Rough figures, taken from calculations and perturbed at random

approximate HSE06 run on monoclinic ZrO2 (P21/c), Al_Zr-Si_Zr complex (remark: the host may rearrange around Al_Zr–Si_Zr(+1)) finished: binding energy (positive if they attract) (Al_Zr(0) + Si_Zr(+1) → Al_Zr–Si_Zr(+1)) = 0.4 eV
approximate HSE06 run on InGaZnO4 (P2/m), F on O's site next to Sn on Ga's site, an ordered alloy finished: association energy for F_O(+1) + Sn_Ga(+1) + 2 e⁻ → F_O–Sn_Ga(0) = -0.22 eV